Estimates from a network trained on simulations for real and hypothetical materials (not simulated directly)

At the ML model of a dielectric-dependent hybrid + SOC level, the strontium titanate/BiAlO<sub>3</sub> heterojunction, coherently strained to (001)-oriented PrScO<sub>3</sub> (remark: this method failed a lab check) shows a valence band lineup (SrTiO<sub>3</sub> measured from BiAlO<sub>3</sub>) of -0.25 eV.
According to an ML model of a dielectric-dependent hybrid + SOC, the KNb<sub>0.5</sub>Ta<sub>0.5</sub>O<sub>3</sub>/Ag<sub>0.5</sub>K<sub>0.5</sub>NbO<sub>3</sub> heterojunction, coherently strained to (001)-oriented KNbO<sub>3</sub> (remark: this method failed a lab check) has a valence band lineup (KTa<sub>0.5</sub>Nb<sub>0.5</sub>O<sub>3</sub> measured from K<sub>0.5</sub>Ag<sub>0.5</sub>NbO<sub>3</sub>) of -0.37 eV.